CaB4O7 [Cmcm], for T = 300 K by ML-DFT-r2SCAN -> isotopically pure κph 14 W m⁻¹ K⁻¹
ZrOF2 [Pnna], for T = 300 K by ML-r²SCAN+rVV10 -> isotopically pure κph 5 W m⁻¹ K⁻¹
LiSe [Pbam], temperature: 300 by ML-DFT-r2SCAN -> direction-averaged phonon thermal conductivity of the isotopically pure crystal at 300 K from the Boltzmann transport equation with r2SCAN 1.7 W m⁻¹ K⁻¹
Ca10As2S7 [P-1], for T = 300 K by ML-DFT-r2SCAN -> isotopically pure κph 4 W m⁻¹ K⁻¹
ordered Mg0.5Cd0.5Te [I-42d], for T = 300 K by ML-DFT-r2SCAN -> isotopically pure κph 5 W m⁻¹ K⁻¹
Ca3V2Si3O12 [I41/a], at 300 K by ML-r²SCAN+U -> isotopically pure κph 4 W m⁻¹ K⁻¹
La4FeTeS6 [Cm], for T = 300 K by ML-DFT-r2SCAN -> isotopically pure κph 0.8 W m⁻¹ K⁻¹
BeGeSb2 [I-42d], at 300 K by ML-r²SCAN+rVV10 -> isotopically pure κph 42 W m⁻¹ K⁻¹
Zn5Co21Ni2Sn2O42 [P-1], for T = 300 K by ML-r²SCAN+U -> isotopically pure κph 27 W m⁻¹ K⁻¹
ordered Cs0.5Rb0.5Zn4SbTe3O16 [P-1], for T = 300 K by ML-DFT-r2SCAN -> isotopically pure κph 3.0 W m⁻¹ K⁻¹
Ra2NaCa2B3N6 [Im-3m], for T = 300 K by ML-DFT-r2SCAN -> isotopically pure κph 2.7 W m⁻¹ K⁻¹
Al5GaSb6 [Cmcm], for T = 300 K by ML-r²SCAN+rVV10 -> isotopically pure κph 15 W m⁻¹ K⁻¹
NiBeSe2 [P-3m1], for T = 300 K by ML-DFT-r2SCAN -> isotopically pure κph 9 W m⁻¹ K⁻¹
Pa2Sn4O9 [P1], temperature: 300 by ML-r²SCAN+D4 -> direction-averaged phonon thermal conductivity of the isotopically pure crystal at 300 K from the Boltzmann transport equation with r2SCAN 2.1 W m⁻¹ K⁻¹
CuB2Te4O16 [P-1], for T = 300 K by ML-DFT-r2SCAN -> isotopically pure κph 10 W m⁻¹ K⁻¹
CaAlO(GaO3) [Ccc2], for T = 300 K by ML-DFT-r2SCAN -> isotopically pure κph 5 W m⁻¹ K⁻¹